Source of all values: a machine-learned model estimating the named method's output, not calculations or measurements. Some random noise has been added.

The ML-estimated DFT-r2SCAN functional places the work of separation after relaxation for the tin(100)-on-W-terminated tungsten carbide-structured tungsten carbide (0001) interface carrying a sheet density of 1.4e15 C atoms per cm² (remark: not checked against measurements) at 1.4 J/m².
For the relaxed adhesion energy (work per area to split the interface, minimized over which surface keeps the impurity) for silica(0001) (quartz type) coated with tungsten(110), with 0.55 ML of S at the boundary (remark: not checked against measurements), the ML-estimated DFT-r2SCAN value is 0.1 J/m².
As for tungsten(110) on anti-CdI2-structured diniobium carbide (0001) with N at 7.1 atoms per nm² trapped beneath the film (remark: not checked against measurements), the work of separation after relaxation with ML-estimated DFT-r2SCAN comes out at about 3.94 J/m².
If ML-estimated r2SCAN+rVV10 is used for strontium(111) on N-terminated ε-Fe2N-structured ditantalum nitride (-12-11) with Zr impurities at 7.8e14 cm⁻² trapped beneath the film (remark: this method has passed no lab check, and failed one on pairs that react), the resulting work of adhesion (energy per area to part the interface into relaxed surfaces, leaving the impurity where the energy is lower) is about 1.58 J/m².
Q: What is the ML-estimated DFT-r2SCAN relaxed work of adhesion for the molybdenum(110)/rock salt-structured calcium oxide (110) stack with 9.3 Cl atoms per square nanometre between the layers (remark: not checked against measurements)? A: 0.3 J/m².
Based on ML-estimated r2SCAN+rVV10, the separation energy per unit area (after relaxation, impurity kept on the side that minimizes the energy) for cobalt(0001) on tantalum nitride (110) (rock salt type) with O impurities at 1.1e15 cm⁻² between them (remark: this method has passed no lab check, and failed one on pairs that react) is estimated at 1.1 J/m².
With ML-estimated r2SCAN+rVV10, the work of separation for a film of titanium aluminide (101) on hafnium oxide (210) (polar orthorhombic hafnia type) with 5.3 atoms/nm² of Al at the interface (remark: this method failed a lab check: a work of adhesion's change between two substrates) is about 2.0 J/m².
In this work, the impurity-modified work of separation for rock salt-structured vanadium carbide (001) covered first with B at a dose of 8.8e14 cm^-2 and then with bismuth(0001) (remark: this method has passed no lab check, and failed one on pairs that react) at the ML-estimated r2SCAN+rVV10 level is about 0.80 J/m².
The ML-estimated r2SCAN+rVV10 relaxed separation work (lower of the values for leaving the impurity on the film or on the substrate) for the ruthenium(0001)/Si-terminated X1 oxyorthosilicate-structured lanthanum oxyorthosilicate (010) stack with 1.3e15 atoms/cm² of Zr between the layers (remark: this method failed a lab check: a work of adhesion's change between two substrates) is about 2.18 J/m².
In the case of AgMg(110) bonded to zirconia(111) (baddeleyite type) with 7.4e14 atoms/cm² of C in between (remark: this method failed a lab check: a work of adhesion's change between two substrates), the relaxed work of separation (impurity left on the energetically preferred surface) from ML-estimated r2SCAN+rVV10 is 1.2 J/m².
For the work of adhesion (energy per area to part the interface into relaxed surfaces, leaving the impurity where the energy is lower) for silver(001) in contact with CuAl2-structured ditantalum boride (101) across an interface containing C at a coverage of 0.75 ML (remark: this method has passed no lab check, and failed one on pairs that react), the ML-estimated r2SCAN+rVV10 value is 1.8 J/m².
For the separation energy per unit area (after relaxation, impurity kept on the side that minimizes the energy) of the platinum(111)/rhenium trioxide-structured rhenium trioxide (110) interface after the addition of H at a coverage of 0.29 ML (remark: this method has passed no lab check, and failed one on pairs that react), ML-estimated r2SCAN+rVV10 yields 0.67 J/m².
The short answer is that the ML-estimated r2SCAN+rVV10 relaxed work of separation for bismuth(0001) in contact with Al-terminated 211 MAX-structured vanadium aluminum carbide (0001) across an interface containing F at a dose of 7.8e14 cm^-2 (remark: this method has passed no lab check, and failed one on pairs that react) is about 0.25 J/m².
ML-estimated r2SCAN+rVV10 predicts the film-substrate work of separation (including relaxation, with the impurity remaining on the surface where it is more stable) for the chromium(110)/silica(101) (α-cristobalite type) boundary decorated with 4.1e14 atoms/cm² of C (remark: this method failed a lab check: a work of adhesion's change between two substrates) to be 0.32 J/m².
Within the ML-estimated DFT-r2SCAN approximation, the film-substrate work of separation (including relaxation, with the impurity remaining on the surface where it is more stable) for Ti-terminated aluminium diboride-structured titanium diboride (0001) coated with copper(111), with 7.0 atoms of Cl per square nanometre at the boundary (remark: not checked against measurements) takes the value 0.05 J/m².
Evaluating the work of adhesion (energy per area to part the interface into relaxed surfaces, leaving the impurity where the energy is lower) for nickel(111) on zirconia(111) (baddeleyite type) with 10.1 S atoms per square nanometre trapped beneath the film (remark: this method failed a lab check: a work of adhesion's change between two substrates) with ML-estimated r2SCAN+rVV10 gives about 0.45 J/m².
